{"compound": "InAlAs2(110)/LaB6 interface", "method": "ML-r2SCAN with HSE06 band edges", "remark": "this method failed a lab check", "electron barrier [eV]": 0.50}
{"compound": "HoCoSi2", "space_group": "Cmcm", "system": "(010) surface plane", "method": "ML-r2SCAN+rVV10", "surface energy [J/m²]": 2.01}
{"compound": "AgNbO3/AgTaO3 on AgTaO3(001)", "method": "an ML model of a dielectric-dependent hybrid with spin–orbit coupling", "remark": "this method failed a lab check", "hole barrier from the first layer into the second [eV]": 0.27}
{"compound": "Sr2Hf2V4WMoO22", "space_group": "P1", "method": "ML-r2SCAN", "electronic permittivity by r2SCAN": 3.75}
{"compound": "dicalcium ruthenate", "space_group": "P4122", "method": "ML-r2SCAN", "remark": "without LO-TO splitting", "top optical phonon [cm⁻¹]": 658}
{"compound": "AuMg electrode on amorphous HfO2", "method": "ML-r2SCAN", "remark": "a learned potential made the glass; this method failed a lab check", "effective work function [eV]": 3.50}
{"compound": "K2LaMnO4", "space_group": "C2/m", "method": "ML-r2SCAN+U", "mean electron mass [electron masses]": 3.1}
{"compound": "Mo2Ge", "space_group": "P21/m", "system": "(10-1) surface plane", "method": "ML-r2SCAN", "surface energy [J/m²]": 2.02}
{"compound": "Sr3V3GaSi4Rh3", "space_group": "P1", "method": "ML-r2SCAN, quasi-harmonic to first order", "mean linear thermal expansion at 300 K by r2SCAN [10⁻⁶/K]": 9.5}
{"compound": "BaZr5N7", "space_group": "Cmcm", "system": "(001) surface plane", "method": "ML-r2SCAN", "surface energy [J/m²]": 1.15}
{"compound": "tungsten containing dissolved lithium at 850 kelvin", "method": "ML-r2SCAN", "free energy of segregation to grain boundaries [eV]": -0.81}
{"compound": "KCu2Ge3", "space_group": "Cmcm", "method": "ML-r2SCAN", "resistivity at 300 K [μΩ cm]": 33.5}
{"compound": "P-3m1 La2O3(0001) on P63/mmc WS2(0001), fit 2", "method": "ML-r2SCAN+rVV10", "remark": "this method failed a lab check", "work of separation [J/m²]": 0.37}
{"compound": "non-crystalline (Ge0.78Zr0.22)O2", "method": "ML-r2SCAN with HSE06's shift", "remark": "a learned potential made the glass; this method failed a lab check", "predicted Tauc gap [eV]": 5.04}
{"compound": "Rh(111)–Mo-terminated SrMoO3(001) (cubic perovskite structure) interface", "method": "ML-r2SCAN+rVV10", "remark": "this method failed a lab check", "work of separation [J/m²]": 2.69}
{"compound": "antimony", "space_group": "R-3m", "system": "dilute-limit Ge incorporation", "method": "ML-r2SCAN+rVV10", "heat of solution from its element [eV]": 0.27}
{"compound": "SrZrO3/Ba0.5Sr0.5ZrO3 heterojunction, (001) orientation, at the in-plane lattice constant of NdScO3", "method": "an ML model of a dielectric-dependent hybrid with spin–orbit coupling", "remark": "this method failed a lab check", "electron barrier from the first layer into the second [eV]": -0.35}
{"compound": "MgTi3O8", "space_group": "C2/c", "method": "ML-r2SCAN", "hole mass [m_e]": 3.2}
{"compound": "Tm2OS2", "space_group": "P21/c", "method": "ML-r2SCAN+rVV10", "bulk modulus [GPa]": 106}
{"compound": "Sc3Cd3Ni2Au4", "space_group": "P-62m", "system": "(10-10) surface", "method": "ML-r2SCAN", "surface energy [J/m²]": 1.19}
{"compound": "amorphous Ge7As5Se40Te48", "method": "ML-r2SCAN with HSE06's shift", "remark": "a learned potential made the glass; this method failed a lab check", "predicted Tauc gap [eV]": 0.81}
{"compound": "Rb5TiVOF12", "space_group": "Cm", "method": "ML-GW (G₀W₀@r2SCAN)", "predicted band gap [eV]": 6.16}
{"compound": "technetium heptoxide", "space_group": "P21/m", "system": "(101) surface plane", "method": "ML-r2SCAN", "surface energy [J/m²]": 0.09}
{"compound": "CsBC3ClF9", "space_group": "P-4m2", "system": "at 300 K", "method": "ML-r2SCAN", "isotopically pure lattice thermal conductivity [W/(m K)]": 0.69}